Surrogate-model predictions for materials that may not exist (not calculations).

* tetragonal Ir9NiV2 (P4/mmm, #123): ML-DFT-r2SCAN root mean square (RMS) electron velocity on the Fermi surface 3.64 ×10⁵ m/s
* orthorhombic Ta3Ga5 (Cmmm, #65): ML-DFT-r2SCAN root mean square (RMS) electron velocity on the Fermi surface 5.47 ×10⁵ m/s
* monoclinic C8Au2Ga (Cm, #8): ML-DFT-r2SCAN root mean square (RMS) electron velocity on the Fermi surface 6.95 ×10⁵ m/s
* rhombohedral Pt2Ag3Zn6Mg10Ba (R-3m, #166): ML-DFT-r2SCAN root mean square (RMS) electron velocity on the Fermi surface 6.40 ×10⁵ m/s
* tetragonal Zn19Li5 (I4/m, #87): ML-DFT-r2SCAN root mean square (RMS) electron velocity on the Fermi surface 9.6 ×10⁵ m/s
* trigonal ReVAlSi (P-3, #147): ML-DFT-r2SCAN root mean square (RMS) electron velocity on the Fermi surface 2.83 ×10⁵ m/s
* hexagonal Zr20Si14Sb3O10 (P6_3, #173): ML-DFT-r2SCAN root mean square (RMS) electron velocity on the Fermi surface 3.16 ×10⁵ m/s
* Ni9SiGe2 (P4/mmm): ML-DFT-r2SCAN root mean square (RMS) electron velocity on the Fermi surface 1.76 ×10⁵ m/s
* monoclinic IrPd3Ge4 (Pm, #6): ML-DFT-r2SCAN root mean square (RMS) electron velocity on the Fermi surface 6.16 ×10⁵ m/s
* Ca2RhIrCo2 (Pmc21): ML-DFT-r2SCAN root mean square (RMS) electron velocity on the Fermi surface 2.83 ×10⁵ m/s
* trigonal GaNi6In3 (P3m1, #156): ML-DFT-r2SCAN root mean square (RMS) electron velocity on the Fermi surface 4.04 ×10⁵ m/s
* orthorhombic CuHfBaAs3 (Cmcm, #63): ML-DFT-r2SCAN root mean square (RMS) electron velocity on the Fermi surface 4.26 ×10⁵ m/s